crystal; method; remark; formation energy [eV/atom]
non-crystalline Ta₂O₅-Bi₂O₃ (35 mol% Bi₂O₃, balance Ta₂O₅); ML-r2SCAN+rVV10; a learned potential made the glass; -2.6
non-crystalline ZrO₂/HfO₂-doped WO₃ (17 mol% ZrO₂ and 6 mol% HfO₂); ML-r2SCAN+rVV10; a learned potential made the glass; -2.5
non-crystalline Al₂O₃/In₂O₃-doped ZnO (8.6 mol% Al₂O₃ and 6.3 mol% In₂O₃); ML-r2SCAN+rVV10; a learned potential made the glass; -1.9
non-crystalline Te₅₆Se₃₆In₈; ML-r2SCAN+rVV10; a learned potential made the glass; 0.0